KAuCl5 (space group P-6c2) by ML-r2SCAN → lattice contribution to the thermal conductivity at 300 K (directional average, single isotope per element, r2SCAN + BTE) 0.4 W/mK
K6CaFePbI12 (space group P21/c) by ML-r²SCAN+rVV10 → lattice contribution to the thermal conductivity at 300 K (directional average, single isotope per element, r2SCAN + BTE) 0.3 W/mK
Cs₃GaAs₂ (space group P2₁/c, no. 14), T = 300 K by ML-r²SCAN+rVV10 → lattice thermal conductivity κl in the absence of isotopic disorder 0.31 W/mK
Na₃YSe₃ (space group P4₂/mnm, no. 136), T = 300 K by ML-r2SCAN → lattice thermal conductivity κl in the absence of isotopic disorder 1.6 W/mK